Machine-learning estimates, not calculations

{"compound": "cubic boron nitride", "system": "(Mo_B + Naᵢ) complex", "method": "surrogate HSE06", "binding energy (positive if they attract) (Mo_B(0) + Na_i(+1) → Mo_B–Na_i(+1)) [eV]": 0.83}
{"compound": "zinc blende indium phosphide", "space_group": "F-43m", "system": "(Al_In + C_In) complex", "method": "surrogate HSE06", "binding energy (positive if they attract) (Al_In(0) + C_In(+1) → Al_In–C_In(+1)) [eV]": -0.02}
{"compound": "hexagonal lanthanum oxide", "system": "(Cu_La + Cᵢ) complex", "method": "ML-HSE06", "remark": "shallow levels aren't counted", "transition level below conduction band (+4/+3) [eV]": 4.39}
{"compound": "wurtzite beryllium oxide", "space_group": "P6₃mc", "system": "(Ca_Be + Hᵢ) complex", "method": "estimated HSE06", "remark": "shallow levels aren't counted", "transition level above valence band (+1/-1) [eV]": 5.51}
{"compound": "tetragonal zirconia", "space_group": "P4₂/nmc", "system": "interstitial W (Wᵢ) diffusion, doubly positive", "method": "ML-HSE06", "migration barrier [eV]": 2.27}
{"compound": "monoclinic HfO2", "space_group": "P21/c", "system": "N on O's site next to Sc on Hf's site", "method": "ML-predicted HSE06", "remark": "shallow levels aren't counted", "transition level above valence band (+4/+3) [eV]": 0.75}
{"compound": "wurtzite zinc oxide", "system": "(C_O + Hᵢ) complex", "method": "ML-predicted HSE06", "binding energy (positive if they attract) (C_O(-1) + H_i(+1) → C_O–H_i(0)) [eV]": 1.47}
{"compound": "InGaZnO4", "space_group": "P2/m", "system": "Sc on In's site next to a vacancy of In, an ordered alloy", "method": "ML-HSE06", "binding energy (positive if they attract) (Sc_In(0) + v_In(0) → Sc_In–v_In(0)) [eV]": 0.13}
{"compound": "rutile SnO2", "space_group": "P42/mnm", "system": "Fe on Sn's site next to Si on Sn's site", "method": "ML-predicted HSE06", "binding energy (positive if they attract) (Fermi level at mid-gap) [eV]": 0.18}
{"compound": "bixbyite indium oxide", "system": "(C_In + Se_O) complex", "method": "ML-HSE06", "binding energy (positive if they attract) (between neutral defects) [eV]": 1.54}
{"compound": "α-quartz silica", "system": "(Be_Si + V_O) complex", "method": "estimated HSE06", "binding energy (positive if they attract) (Be_Si(-1) + v_O(+2) → Be_Si–v_O(+1)) [eV]": 4.19}
{"compound": "zinc blende ZnSe", "system": "(Re_Zn + Naᵢ) complex", "method": "surrogate HSE06", "binding energy (positive if they attract) (Re_Zn(+1) + Na_i(+1) → Re_Zn–Na_i(+2)) [eV]": -0.26}